Approximate values from a learned model for materials that may not exist (not calculations).

Ni₄Si₇C (space group P4̄3m) by ML-DFT (r2SCAN) -> ħω_p 4.47 eV
Hf₈MgZr₆InN₃ (space group P4/nmm) by ML-DFT (r2SCAN) -> ħω_p 3.06 eV
Dy2Pt7In16 (space group R3m) by ML-DFT (r2SCAN) -> ħω_p 3.61 eV
NiCr2Al (space group I41md) by ML-DFT (r2SCAN) -> ħω_p 2.32 eV
TaIrGe (space group Ima2) by ML-DFT (r2SCAN) -> ħω_p 1.65 eV
NbFeAs (space group Pnma) by ML-DFT (r2SCAN) -> ħω_p 1.89 eV
Ba2Mn6InGe (space group C2/m) by ML-DFT (r2SCAN) -> ħω_p 1.37 eV
Fe₈Al₇ (space group I222) by ML-DFT (r2SCAN) -> ħω_p 2.68 eV
Sc6PdSb2 (space group P-62m) by ML-DFT (r2SCAN) -> ħω_p 2.19 eV
Fe₃InSn₅ (space group P6/mmm) by ML-r2SCAN, from the Fermi surface -> mean intraband plasma frequency 3.81 eV
Ba₂FeHfO₆ (space group Fm3̄m) by ML-r2SCAN+U -> ħω_p 2.07 eV
ZrRuMoIn (space group I4̄m2) by ML-DFT (r2SCAN) -> ħω_p 2.03 eV
Sc₃Ti₃Co₂₉Ir₄ (space group P3m1) by ML-DFT (r2SCAN) -> ħω_p 2.45 eV
V₃Rh₂Ir (space group Cccm) by ML-DFT (r2SCAN) -> ħω_p 4.32 eV
MgAg₃Ir₂ (space group P4/mmm) by ML-DFT (r2SCAN) -> ħω_p 5.46 eV
MnPS₄ (space group P4̄2₁m) by ML-r2SCAN+rVV10 -> ħω_p 1.20 eV